Rough figures, taken from calculations and perturbed at random

[approximate HSE06] α-Al₂O₃, vacancy-carbon pair (V_O–C_O) (remark: the host may rearrange around C_O–v_O(-3); a lower state of C_O–v_O(-3) may be missing): association energy for (C_O–V_O)′′′ from C_O′′ + V_O′ (energy cost of separating the pair) = 0.28 eV
[approximate HSE06] β-Si₃N₄ (#176), oxygen-magnesium pair (Oᵢ–Mg_Si) (remark: the host may rearrange around Mg_Si–O_i(-4); Mg_Si–O_i(-4) may not be converged; Mg_Si–O_i can rearrange into a lower defect; the host may rearrange around O_i(-2)): association energy for (Mg_Si–Oᵢ)′′′′ from Mg_Si′′ + Oᵢ′′ (energy cost of separating the pair) = -1.2 eV
[approximate HSE06] HfO₂ (#29), zirconium-scandium pair (Zr_Hf–Sc_Hf): association energy for (Sc_Hf–Zr_Hf)′ from Sc_Hf′ + Zr_Hf× (energy cost of separating the pair) = 0.34 eV
[approximate HSE06] α-GaN, vacancy-aluminum pair (V_Ga–Al_Ga): association energy for (Al_Ga–V_Ga)′′′ from Al_Ga× + V_Ga′′′ (energy cost of separating the pair) = -0.18 eV
[approximate HSE06] ordered Hf₀.₅Zr₀.₅O₂ (#7), tungsten-fluorine pair (W_Hf–F_O), ordered alloy structure: association energy for Fermi level at the host's own trapped hole's level (energy cost of separating the pair) = -0.18 eV
[approximate HSE06] C (Fd-3m), Mg on C's site next to N on C's site: association energy for neutral pair from neutral constituents (energy cost of separating the pair) = 5.59 eV
[approximate HSE06] cubic CaF₂, vacancy-oxygen pair (V_Ca–O_F) (remark: O_F–v_Ca(-3) may not be converged; O_F–v_Ca can rearrange into a lower defect): association energy for (O_F–V_Ca)′′′ from O_F′ + V_Ca′′ (energy cost of separating the pair) = -2.43 eV
[approximate HSE06] zinc blende GaAs, silicon-arsenic pair (Si_Ga–As_Ga): association energy for (As_Ga–Si_Ga)• from As_Ga× + Si_Ga• (energy cost of separating the pair) = -0.09 eV
[approximate HSE06] α-quartz SiO2 (P3221), As on Si's site next to interstitial H: association energy for Fermi level in the middle of the gap (energy cost of separating the pair) = 2.67 eV
[approximate HSE06] rock salt MgO, gallium-aluminum pair (Ga_Mg–Al_Mg): association energy for Fermi level at the conduction band minimum (energy cost of separating the pair) = 0.58 eV
[approximate HSE06] β-Ga2O3 (C2/m), C on O's site next to Zr on Ga's site: association energy for (C_O–Zr_Ga)′ from C_O′′ + Zr_Ga• (energy cost of separating the pair) = 0.66 eV
[approximate HSE06] 4H-SiC (#186), phosphorus-chlorine pair (P_Si–Cl_C) (remark: Cl_C–P_Si(+4) may not be converged): association energy for (Cl_C–P_Si)•••• from Cl_C••• + P_Si• (energy cost of separating the pair) = -1.66 eV
[approximate HSE06] diamond cubic Si, gold-aluminum pair (Au_Si–Al_Si): association energy for (Al_Si–Au_Si)• from Al_Si′ + Au_Si• + h⁺ (energy cost of separating the pair) = 1.26 eV
[approximate HSE06] wurtzite AlN (P63mc), B on Al's site next to Si on Al's site: association energy for (B_Al–Si_Al)′ from B_Al× + Si_Al′ (energy cost of separating the pair) = 0.83 eV
[approximate HSE06] zinc blende GaP (#216), oxygen-magnesium pair (O_P–Mg_Ga): association energy for (Mg_Ga–O_P)′′ from Mg_Ga′ + O_P′ (energy cost of separating the pair) = 0.85 eV
[approximate HSE06] tetragonal TiSrO₃, magnesium-magnesium pair (Mg_Ti–Mg_Ti) (remark: sensitive to the host's soft mode; the perfect host can distort, which the reference lacks; the host may rearrange around Mg_Ti–Mg_Ti(-2); the host may rearrange around Mg_Ti(0)): association energy for (Mg_Ti–Mg_Ti)′′ from Mg_Ti′′ + Mg_Ti× (energy cost of separating the pair) = -0.45 eV